Estimates, from a fitted model

Table. ML-estimated total thermal conductivity [W/(m K)].
NbTl3S4 is 0.447
monoclinic Cr0.94Al0.06F2 [No. 14] is 3.02
AlSbBi is 10.6
LiAgO is 2.94
cubic Ce3Fe0.99V0.01N0.91O0.05 [No. 221] is 1.77
GeTa2Se4 is 3.23
I5W is 0.95
HfSiSn is 23.0
Ca1.008Mg0.984Fe0.004In0.001Mn0.003C2O6 is 5.7
Ca1.004Mg0.982Ga0.0011Fe0.0099Mn0.003C2O6 is 5.7
Ce0.92La0.08AgSb2 is 8.9
cubic SnMoCu2 [No. 225] is 24.1
Ga0.3In0.7S [R3m] is 2.20
RbAgTe is 1.03
Li3SeO4F is 2.26
Lu3Ga5O12 is 7.4
cubic AgHg2AlTe4 [No. 216] is 0.71
LiV4NO13 is 1.84
Zr2PtP is 9.7
trigonal Rb3Bi2I6Cl3 [No. 164] is 0.245
Sr3CaV2S9 is 0.91
NiMg(SiO3)2 [C2/c] is 6.2
Zn0.39Cd0.61GeAs2 is 4.29
LiY0.59Lu0.41F4 is 4.25
Bi2.7As0.3S2 is 0.68
CaBiIO2 is 1.34
CoBr3 is 1.28
LiTaPtO5 is 4.29
K3Eu2I6Cl3 is 0.76
Zn2Ge is 21.4
Ba0.92Ni4Sb5.25Si6.75 is 18.0
Sr4Zr3Cu3Ge5O23 is 2.60